About these data: all values are estimated by a machine-learned model of the named method and are neither calculated nor measured. Some random noise has been added.

The pairwise binding energy obtained with ML-HSE06 for the In_Si substitutional defect directly beside the Hf interstitial in silicon (remark: all defects neutral) is about 1.55 eV.
Applied to tugarinovite-type MoO2(010) covered first with S impurities at 8.4e14 cm⁻² and then with Ag(111) (remark: not checked against measurements), ML-r2SCAN gives the impurity-modified work of separation as 0.3 J/m².
System: a complex of an interstitial Cu atom and the Ni_i defect at nearest-neighbour separation in MoS2 (P63/mmc); functional: ML-HSE06; pair dissociation energy (energy needed to split the neutral pair into isolated neutral defects): about 0.13 eV.
The ML-HSE06 value of the neutral-state binding energy for SiGe containing C occupying one Si site and interstitial O as nearest neighbours is about 0.4 eV.
Within ML-r2SCAN+rVV10, the relaxed work of separation for Au(111) in contact with Nb-ended aluminium diboride-type NbB2(0001) across an interface containing an amount of F equivalent to 0.85 ML (remark: this method has passed no lab check, and failed one on pairs that react) comes to 0.3 J/m2.
In this work, the interface segregation energy for substitutional Zn sitting between the W film and the SiGe(001) surface (remark: an idealized interface) at the ML-r2SCAN level is -0.9 eV.
The ML-HSE06 prediction for the binding energy (neutral pair relative to its separate neutral parts, positive if bound) of the O interstitial as a nearest neighbour of a single Zn interstitial in α-quartz SiO2 is 4.4 eV.
For a cluster of three N and one Be substituted next to a vacancy in Ge (remark: all defects neutral), the overall binding energy at the ML-HSE06 level of theory is 6.1 eV.
When the Bi_Si substitutional defect at the interface of HfGe on Si(001) (remark: an idealized interface) is treated with ML-r2SCAN, the dopant segregation energy (best interface site relative to the semiconductor interior, negative if the interface is preferred) is -1.3 eV.
